Machine-learning estimates for real and hypothetical materials (not first-principles results)

BiLaSe₃ [P2₁/m, #11], antisite Bi on the La sublattice (Bi_La), under the most favorable growth conditions for the defect by ML-r2SCAN+rVV10 with HSE06 band edges (remark: further charges may be stable) -> energy of defect formation with the Fermi level at the gap centre 0.19 eV
AlLa₃O₆ [Cmc2₁, #36], interstitial Cl (Clᵢ) by an ML model of the study of a defect (r2SCAN, against HSE06's band edges) (remark: further charges may be stable) -> ΔE_f of the defect at midgap under optimal growth conditions for its formation 2.32 eV